Estimated by a model fitted to DFT

At the surrogate r2SCAN+rVV10 level, Ru7B3(0001) with a Bi4Se3(0001) overlayer shows a work of separation per unit area of 2.62 J m-2.
According to surrogate r2SCAN+rVV10, MgI2(0001) with a tetragonal HfO2(001) overlayer has a work of separation per unit area of 0.25 J m-2.
At the surrogate r2SCAN+rVV10 level, BeO(10-10) with a Ta2N(11-2-1) overlayer (remark: this method failed a lab check: work of separation) shows a work of separation per unit area of 1.61 J m-2.
According to surrogate r2SCAN+rVV10, ThSe(100) with a BaMoO3(100) overlayer has a work of separation per unit area of 3.35 J m-2.
According to surrogate r2SCAN+rVV10, BaSb2O6(11-20) with a NiB(010) overlayer (remark: this method failed a lab check: work of separation) has a work of separation per unit area of 1.1 J m-2.
According to surrogate r2SCAN+rVV10, cubic GaN(111)B with a SrZnO2(100) overlayer has a work of separation per unit area of 1.94 J m-2.
At the surrogate r2SCAN+rVV10 level, Li2S(110) with an ErAs(100) overlayer (remark: this method failed a lab check: work of separation) shows a work of separation per unit area of 0.63 J m-2.
At the surrogate r2SCAN+rVV10 level, YF3(010) with a Ti6O(0001) overlayer (remark: this method failed a lab check: work of separation) shows a work of separation per unit area of 1.05 J m-2.
At the surrogate r2SCAN+rVV10 level, Y3Ge4(001) with a LiPd(0001) overlayer shows a work of separation per unit area of 2.62 J m-2.
According to surrogate r2SCAN+rVV10, Pm-3m ZrIr3(111) on F-43m AgI(100) (remark: this method failed a lab check: work of separation) has a work of separation per unit area of 1.43 J m-2.
At the surrogate r2SCAN+rVV10 level, Immm CsS(011) on R-3c InF3(01-12) shows a work of separation per unit area of 0.57 J m-2.
At the surrogate r2SCAN+rVV10 level, Li(110) with a Nb2Se3(10-1) overlayer shows a work of separation per unit area of 1.69 J m-2.
According to surrogate r2SCAN+rVV10, SrAs(10-10) with a TbTe(100) overlayer (remark: this method failed a lab check: work of separation) has a work of separation per unit area of 0.9 J m-2.
At the surrogate r2SCAN+rVV10 level, P-3m1 La2O3(0001) on Fm-3m BaO(100) shows a work of separation per unit area of 0.53 J m-2.
At the surrogate r2SCAN+rVV10 level, BaCO3(100) with a La4Ti3O12(01-12) overlayer shows a work of separation per unit area of 1.05 J m-2.
According to surrogate r2SCAN+rVV10, Immm Nb3B4(001) on Fd-3m LaMg2(111) has a work of separation per unit area of 2.78 J m-2.
At the surrogate r2SCAN+rVV10 level, rhombohedral Ga2O3(01-12) with a Ti2N(210) overlayer (remark: this method failed a lab check: work of separation) shows a work of separation per unit area of 3.24 J m-2.
At the surrogate r2SCAN+rVV10 level, TaN(11-20) (P-6m2) with a LaPd3(111) overlayer shows a work of separation per unit area of 3.49 J m-2.
According to surrogate r2SCAN+rVV10, Pm-3m NdCd(110) on I-42d CuGaSe2(110) (remark: this method failed a lab check: work of separation) has a work of separation per unit area of 1.82 J m-2.
At the surrogate r2SCAN+rVV10 level, TaAs(103) with an Er(10-10) overlayer shows a work of separation per unit area of 2.91 J m-2.
At the surrogate r2SCAN+rVV10 level, Co2FeAl(100) with a TiIr3(110) overlayer shows a work of separation per unit area of 4.85 J m-2.
According to surrogate r2SCAN+rVV10, P63/mcm Zr5Ge3(10-10) on Pbam Bi2Al4O9(010) (remark: this method failed a lab check: work of separation) has a work of separation per unit area of 2.7 J m-2.
According to surrogate r2SCAN+rVV10, Al(111) on Zr-ended SrZrO3(101) (orthorhombic perovskite structure) (remark: this method failed a lab check: a work of adhesion's change between two substrates) has an interface separation energy of 1.23 J m-2.
At the surrogate r2SCAN+rVV10 level, MgAl2Se4(0001) with a Tl(0001) overlayer (remark: this method failed a lab check: work of separation) shows a work of separation per unit area of 0.34 J m-2.
At the surrogate r2SCAN+rVV10 level, InGaSb2(112) [zincblende (110)] with a CuGaS2(110) overlayer shows a work of separation per unit area of 0.4 J m-2.
At the surrogate r2SCAN+rVV10 level, Nb5N6(10-10) with a Re(10-10) overlayer shows a work of separation per unit area of 3.83 J m-2.
According to surrogate r2SCAN+rVV10, Ba4Sb2O(001) with an YB2(10-11) overlayer (remark: this method failed a lab check: work of separation) has a work of separation per unit area of 1.03 J m-2.
At the surrogate r2SCAN+rVV10 level, RuGa2(001) with an AlAs(110) overlayer shows a work of separation per unit area of 1.62 J m-2.
At the surrogate r2SCAN+rVV10 level, Sn(100) on ScPO4(100) (zircon structure) (remark: this method failed a lab check: a work of adhesion's change between two substrates) shows an interface separation energy of 0.4 J m-2.
According to surrogate r2SCAN+rVV10, Fm-3m Al(111) on Fm-3m Rh2P(111) has a work of separation per unit area of 3.05 J m-2.
According to surrogate r2SCAN+rVV10, YCu5(0001) with a MoP(0001) overlayer has a work of separation per unit area of 3.84 J m-2.
At the surrogate r2SCAN+rVV10 level, CuS2(100) with a Ti3AlN(100) overlayer shows a work of separation per unit area of 4.03 J m-2.